Neural-network predictions for real and hypothetical materials (not calculations).

Calculations on AuRu deposited on ZrO2 with ML-DFT-r2SCAN (remark: a learned potential made the glass; this method failed a lab check) yield an EWF of 4.69 eV.
Calculations on crystalline ZrAlN2 deposited on ZrO2 with ML-DFT-r2SCAN (remark: a learned potential made the glass; this method failed a lab check) yield an EWF of 3.52 eV.
With ML-DFT-r2SCAN, we obtain for crystalline Ti3ScC4 deposited on SiO2 (remark: a learned potential made the glass; this method failed a lab check) an EWF of 3.62 eV.
Calculations on Hf3Sc deposited on SiO2 with ML-DFT-r2SCAN (remark: a learned potential made the glass; this method failed a lab check) yield an EWF of 3.52 eV.
Calculations on crystalline AlC deposited on Al2O3, with 2 O/nm² at the interface with ML-DFT-r2SCAN (remark: a learned potential made the glass; this method failed a lab check) yield an EWF of 3.57 eV.
With ML-DFT-r2SCAN, we obtain for Mo3Os on amorphous ZrO2 (remark: a learned potential made the glass; this method failed a lab check) an EWF of 4.09 eV.
With ML-DFT-r2SCAN, we obtain for Zr3Pt deposited on HfO2 (remark: a learned potential made the glass; this method failed a lab check) an EWF of 3.49 eV.
With ML-DFT-r2SCAN, we obtain for crystalline Sr3Tc deposited on Al2O3 (remark: a learned potential made the glass; this method failed a lab check) an EWF of 3.17 eV.
With ML-DFT-r2SCAN, we obtain for crystalline HfNiN2 deposited on HfO2, with 7 O/nm² at the interface (remark: a learned potential made the glass; this method failed a lab check) an EWF of 4.62 eV.
Calculations on crystalline Cr3Ni deposited on Al2O3 with ML-DFT-r2SCAN (remark: a learned potential made the glass; this method failed a lab check) yield an EWF of 4.34 eV.
Calculations on largely disordered Be3Pt deposited on ZrO2, with 4.5 O/nm² at the interface with ML-DFT-r2SCAN (remark: a learned potential made the glass; this method failed a lab check) yield an EWF of 3.77 eV.
Calculations on Ir3La on amorphous Al2O3 with ML-DFT-r2SCAN (remark: a learned potential made the glass; this method failed a lab check) yield an EWF of 3.73 eV.
With ML-DFT-r2SCAN, we obtain for BaHf deposited on HfO2, with 2 O/nm² at the interface (remark: a learned potential made the glass; this method failed a lab check) an EWF of 3.27 eV.
With ML-DFT-r2SCAN, we obtain for crystalline TiN on amorphous HfO2 with 7 O/nm² between them (remark: a learned potential made the glass; this method failed a lab check) an EWF of 5.42 eV.
Calculations on crystalline Rh3Ru deposited on HfO2, with 4.5 O/nm² at the interface with ML-DFT-r2SCAN (remark: a learned potential made the glass; this method failed a lab check) yield an EWF of 5.38 eV.
Calculations on largely disordered Lu3Nb deposited on Al2O3 with ML-DFT-r2SCAN (remark: a learned potential made the glass; this method failed a lab check) yield an EWF of 3.31 eV.
With ML-DFT-r2SCAN, we obtain for crystalline Ta3V on amorphous Al2O3 (remark: a learned potential made the glass; this method failed a lab check) an EWF of 3.97 eV.
Calculations on BeOs on amorphous Al2O3 with ML-DFT-r2SCAN (remark: a learned potential made the glass; this method failed a lab check) yield an EWF of 4.15 eV.
With ML-DFT-r2SCAN, we obtain for crystalline VAlC2 deposited on ZrO2 (remark: a learned potential made the glass; this method failed a lab check) an EWF of 3.72 eV.
Calculations on crystalline CdTa deposited on SiO2 with ML-DFT-r2SCAN (remark: a learned potential made the glass; this method failed a lab check) yield an EWF of 3.83 eV.
With ML-DFT-r2SCAN, we obtain for crystalline Pt3Ni on amorphous Al2O3 (remark: a learned potential made the glass; this method failed a lab check) an EWF of 5.44 eV.
Calculations on Ir3Pd deposited on HfO2 with ML-DFT-r2SCAN (remark: a learned potential made the glass; this method failed a lab check) yield an EWF of 4.75 eV.
Calculations on Fe3Cd deposited on HfSiO4 with ML-DFT-r2SCAN (remark: a learned potential made the glass; this method failed a lab check) yield an EWF of 4.10 eV.
With ML-DFT-r2SCAN, we obtain for V3Mn deposited on ZrO2 (remark: a learned potential made the glass; this method failed a lab check) an EWF of 3.97 eV.